crystal & symmetry & system & method & remark & result \\
\hline
InSnS3 & P-31m & - & ML-r2SCAN and r2SCAN+rVV10 & - & static dielectric constant κ 12.3 \\
monoclinic hafnium oxide (HfO2) & P2_1/c & interstitial S (S_i), in the growth regime where the defect forms most readily & ML-r2SCAN with HSE06 band edges & further charges may be stable & formation energy (EF = Eg/2) 4.99 eV \\
monoclinic Sr3Ca6Mg intermetallic & P2_1/m & - & ML-r²SCAN & - & formation energy 0.03 eV atom⁻¹ \\
triclinic C3H6LiO7P & P-1 & - & ML-r²SCAN & - & r2SCAN-calculated ε_inf 2.38 \\
monolayer gallium(II) sulfide supported on vanadium diselenide & - & - & ML-r2SCAN+rVV10 with HSE06 band edges & this method failed a lab check & Ec − EF at the interface 1.58 eV \\
cubic vanadium osmium silicide (V6OsSi) & Pm-3 & - & ML-r²SCAN & - & formation energy -0.42 eV atom⁻¹ \\
orthorhombic cadmium beryllium oxide (Cd2BeO3) & Imm2 & Nd replacing Cd (Nd_Cd), in the growth regime where the defect forms most readily & ML-r2SCAN with HSE06 band edges & further charges may be stable & formation energy (EF = Eg/2) -0.63 eV \\
cubic zinc selenide (110)/cubic copper tantalum telluride (110) heterojunction & - & - & ML-r2SCAN+rVV10 with HSE06 band edges & - & valence band offset Ev(ZnSe) − Ev(Cu3TaTe4) -1.07 eV \\
ScVO4 & P2/c & interstitial V, in the growth that favours it most & ML-r2SCAN with HSE06 band edges & further charges may be stable & formation energy (EF = Eg/2) -0.62 eV \\
NaNiZr2F11 & P-1 & (011) surface, from the bulk band edges & ML-HSE & - & VBM depth below vacuum 10.00 eV \\
amorphous Si88Zr12 oxynitride with 14% N & - & - & ML-r2SCAN+rVV10 & a learned potential made the glass & tensile modulus 87 GPa \\
Lu3Si5 on 3C-SiC(001) & - & - & ML-r2SCAN with HSE06 band edges & this method failed a lab check & Ec − EF at the interface 0.17 eV \\
Sr3N2 & Ia-3 & Sr migration by the interstitial mechanism, charge: 2, path: the easiest & ML-r2SCAN on a learned potential's paths & - & migration energy ΔEm 0.65 eV \\
Zr(0001) on NbB(111) (CrB structure) & - & - & ML-r2SCAN+rVV10 & this method failed a lab check & separation work 4.30 J m-2 \\
V9Cr6In5N10 & F-43m & - & ML-r²SCAN & - & electron-phonon resistivity at 300 K 100 uOhm cm \\
tetragonal Zr6TaMoIr3Ru3 & P4/mmm & - & ML-r²SCAN & - & G 84 GPa \\
Y2InGe2O8 & R3 & neutral O vacancy, O-rich & ML-r²SCAN & - & formation energy E_f 3.02 eV \\
palladium(001)–thorium dioxide (110) (fluorite structure) interface & - & - & ML-r2SCAN+rVV10 with HSE06 band edges & - & Ec − EF at the interface 3.66 eV \\
Sr2YSnN3 & P63mc & - & ML-r2SCAN+rVV10 & - & estimated band gap 0.90 eV \\
monoclinic RbHBrCl & Cm & - & ML-HSE & - & estimated band gap 5.92 eV \\
hexagonal lithium bismuth telluride (Li5BiTe) & P6_3/mmc & - & ML-r2SCANh & - & estimated band gap 1.72 eV \\
LiMg4Pd4GeSb3 & R3m & (0001) surface & ML-r²SCAN & - & E_surf 0.80 J m-2 \\
GePaSe3 & R-3 & (0001) surface & ML-r2SCAN+rVV10 & - & VBM depth below vacuum 5.29 eV \\
orthorhombic barium scandium phosphide (Ba3Sc2P4) & Pnnm & P-on-Sc antisite (P_Sc) & ML-r2SCAN+rVV10 with HSE06 band edges & further charges may be stable & trap level Et − Ev (+/0) 0.74 eV \\
tetragonal zinc indium tin phosphide (ZnIn2SnP4) & I-42m & Fe replacing Sn (Fe_Sn), in the growth regime where the defect forms most readily & ML-r2SCAN with HSE06 band edges & further charges may be stable & formation energy (EF = Eg/2) 1.64 eV \\
orthorhombic titanium niobium telluride (TiNb2Te4) & Cmc2_1 & - & ML-r²SCAN & - & formation energy -0.62 eV atom⁻¹ \\
cubic manganese telluride (MnTe) & Fm-3m & - & ML-r2SCAN and HSE06 & - & clamped-ion dielectric permittivity ε(∞) 10.4 \\
amorphous Fe68Co16Sc16 & - & - & ML-r²SCAN & a learned potential made the glass & gravimetric density 6.76 g cm⁻³ \\
MgInGaO4 & R3m & - & ML-DD-RSH-CAM with spin-orbit coupling & - & estimated band gap 5.23 eV \\
Os(0001) on SrHfO3(001) (orthorhombic perovskite structure) & - & - & ML-r2SCAN+rVV10 with HSE06 band edges & - & Ec − EF at the interface 2.25 eV \\
tetragonal gold ruthenium nickel germanide (AuRuNiGe2) & I-4m2 & - & ML-r²SCAN & - & G 43.8 GPa \\
monoclinic rubidium tantalum chloride (RbTaCl6) & P2_1/c & neutral Ta vacancy (V_Ta), Ta-rich & ML-r2SCAN+rVV10 & - & formation energy E_f 11.74 eV \\